# ML estimates for real and hypothetical materials

compound & symmetry & theory & splitting of the top two valence bands [eV] \\
\hline
SnMoO$_2$S$_2$ & P3m1 & ML-r²SCAN+rVV10 & 0.619 \\
La$_5$TlTc$_3$O$_{15}$ & R$\bar{3}$ & ML-r2SCAN & 0.027 \\
Cs$_3$YO$_3$ & C2/m & ML-r2SCAN & 0.012 \\
Li$_3$Cr$_2$SbS$_6$ & C2/m & ML-r2SCAN & 0.683 \\
ZnGeAsP & I2$_1$2$_1$2$_1$ & ML-r2SCAN & 0.005 \\
Ta$_4$Nb$_6$O$_{25}$ & Pmn2$_1$ & ML-r2SCAN & 0.001 \\
monoclinic CeLi$_2$Fr$_2$Se$_4$ & C2/m, #12 & ML-r²SCAN+rVV10 & 0.080 \\
C$_3$H$_6$ClB$_3$ & P2$_1$/c & ML-r²SCAN+rVV10 & 0.000 \\
SrGa$_2$P$_2$ & R$\bar{3}$m & ML-r²SCAN+rVV10 & 1.616 \\
BaSeO$_3$ & R$\bar{3}$ & ML-r2SCAN & 0.064 \\
AgSbOTe & P2$_1$ & ML-r2SCAN & 0.226 \\
KDy$_2$Cl$_7$ & P2$_1$/c & ML-r²SCAN+rVV10 & 0.000 \\
Ra$_2$IClF$_2$ & Cmm2 & ML-r²SCAN+rVV10 & 0.003 \\
La3YO6 & P-1 & ML-r²SCAN+rVV10 & 0.007 \\
Ag$_2$HgSiTe$_2$S$_2$ & Fmm2 & ML-r2SCAN & 0.417 \\
NaLiThSe$_3$ & Cmcm & ML-r²SCAN+rVV10 & 0.004 \\
HgScHS$_3$ & Pnma & ML-r2SCAN & 0.001 \\
NaSmOS & P2$_1$ & ML-r2SCAN & 0.007 \\
AgAlBr$_4$ & P2$_1$/c & ML-r²SCAN+rVV10 & 0.003 \\
inverse spinel CuGa$_2$O$_4$ & P4$_1$22 & ML-r2SCAN & 0.004 \\
Y$_4$Hf$_3$O$_{12}$ & P$\bar{1}$ & ML-r2SCAN & 0.008 \\
Ba3UO6 & P21/c & ML-r2SCAN & 0.000 \\
TlAlTeO6 & P-31c & ML-r2SCAN & 0.001 \\
Sr$_4$H$_4$IBr$_3$ & P$\bar{1}$ & ML-r2SCAN & 0.181 \\